Estimated by a model fitted to DFT

fluorite CeO2, Al_Ce-Be_Ce pair by estimated HSE06 (remark: shallow levels aren't counted) -> transition level above valence band (+3/+2) 0.49 eV
rutile SnO2, B_Sn-C_i complex by estimated HSE06 -> complex binding energy for total charge +3 4.24 eV
monoclinic ZrO2, Al_Zr-K_i pair by ML-estimated HSE06 -> binding energy (positive if they attract) (Al_Zr(0) + K_i(+1) → Al_Zr–K_i(+1)) 0.74 eV
BN [P63/mmc], vacancy-mediated I diffusion, hexagonal, on N's site, paired with a vacancy of N, charge +3 by surrogate HSE06 -> migration barrier 5.43 eV
monoclinic HfO2 [P21/c], Be_Hf substitutional defect adjacent to substitutional C on the O site by estimated HSE06 -> binding energy (positive if they attract) (Fermi level at mid-gap) 4.56 eV
α-quartz SiO2, C_O-Li_Si complex by estimated HSE06 (remark: shallow levels aren't counted) -> transition level above valence band (-3/-5) 7.42 eV
Y2O3, +2 state of diffusing Co interstitials, bixbyite by ML-HSE06 -> energy barrier for diffusion (excluding formation) 1.1 eV
β-Si3N4, first-neighbour pair formed by the V_Si defect and a single P atom replacing N by ML-predicted HSE06 -> reaction energy gain for P_N(0) + v_Si(-4) → P_N–v_Si(-4) 1.62 eV
wurtzite AlN, nearest-neighbor pair of silicon replacing a nitrogen atom and a S_N substitution by estimated HSE06 (remark: shallow levels aren't counted) -> ε(0/-1) above the valence band maximum 5.59 eV
TiO2 [I41/amd], interstitially diffusing Co, q = +2, anatase by ML-predicted r2SCAN -> long-range migration barrier 0.8 eV
CaF2 [Fm-3m], Cr interstitial carrying total charge 0, fluorite-type by ML-r2SCAN -> migration barrier 1.31 eV
cubic ZnS, nearest-neighbor pair of substitutional iron on the zinc sublattice and chlorine substituting for sulfur by surrogate HSE06 -> binding energy (positive if they attract) (Cl_S(+1) + Fe_Zn(0) → Cl_S–Fe_Zn(+1)) 0.26 eV
C-type Sc2O3, nearest-neighbour pair of Al substituting for Sc and one Co atom in an interstitial position by ML-predicted HSE06 -> binding energy (positive if they attract) (Al_Sc(0) + Co_i(+3) → Al_Sc–Co_i(+3)) 0.74 eV
alpha-GaN, As_Ga-B_Ga pair by surrogate HSE06 -> binding energy at E_F = the valence band's top 0.16 eV
A-type La2O3, substitutional Ge on the La site immediately neighbouring Zn on the La sublattice by ML-HSE06 (remark: shallow levels aren't counted) -> transition level for +2/+1 relative to the VBM 0.76 eV
crystalline InGaZnO4, with Ga and Zn ordered in rows, first-neighbour pair formed by Te on the O sublattice and a vacant O site by estimated HSE06 -> binding energy (positive if they attract) (Fermi level at mid-gap) 0.8 eV
Hf0.5Zr0.5O2 in hafnia's polar orthorhombic form, with Hf and Zr in alternate (001) planes, Zr on Hf's site next to interstitial H by ML-HSE06 -> fixed-charge binding energy for Zr_Hf(0) + H_i(-1) → Zr_Hf–H_i(-1) 0.23 eV
diamond cubic Si [Fd-3m], Si_i defect and an extra C atom between lattice sites side by side by ML-HSE06 (remark: shallow levels aren't counted) -> transition level below conduction band (+1/0) 0.57 eV
rhombohedral LaAlO3 [R-3c], complex of nickel replacing a lanthanum atom and the oxygen vacancy by ML-HSE06 (remark: shallow levels aren't counted) -> transition level above valence band (+1/0) 3.71 eV
β-Ga2O3 [C2/m], nearest-neighbour pair of the Zr-on-Ga substitution and C on the Ga sublattice by ML-predicted HSE06 (remark: shallow levels aren't counted) -> E(+2/0) − E_VBM 3.97 eV
wurtzite ZnO, 0 state of mobile interstitial Se by estimated HSE06 -> migration energy 0.87 eV
HfSiO4 [I41/amd], complex of niobium on the hafnium site and scandium on the hafnium site by estimated HSE06 -> binding energy of the neutral pair 3.6 eV
SiGe, ordered as zinc blende (the real alloy is random), V_Ge defect immediately neighbouring the Cu_i defect by ML-estimated HSE06 -> equilibrium binding energy at the conduction band's bottom 2.14 eV
GaSb [F-43m], interstitially diffusing F, q = -1, zinc-blende by estimated r2SCAN -> hopping barrier for long-range diffusion 0.97 eV
theta-Al2O3 [C2/m], As on Al's site next to Ga on O's site by ML-estimated HSE06 (remark: shallow levels aren't counted) -> +2/+1 charge-state transition energy above the VBM 2.4 eV
4H-SiC, interstitial Cu next to interstitial Fe by ML-estimated HSE06 (remark: shallow levels aren't counted) -> thermodynamic charge transition level (+1/0) from the valence band 2.39 eV
zinc-blende InP, Mn_int^0 by surrogate r2SCAN -> migration barrier 0.63 eV
hcp Ti, Cd on the Ti site paired with a Ti vacancy by estimated r2SCAN -> energy barrier for diffusion (excluding formation) 0.79 eV
germanium, H_i-Mn_i complex by ML-HSE06 -> binding energy at E_F = the valence band's top 0.74 eV
cuprite Cu2O, Cl_O-Cl_O complex by surrogate HSE06 (remark: shallow levels aren't counted) -> +2/0 transition level relative to the CBM (downward) 1.17 eV
ZnSe [F-43m], C migration by the interstitial mechanism, zinc-blende, charge 0 by ML-estimated r2SCAN -> energy barrier for diffusion (excluding formation) 1.01 eV
WS2 [P63/mmc], diffusing Mo interstitials with charge +3, bulk 2H by ML-predicted HSE06 -> migration barrier 1.49 eV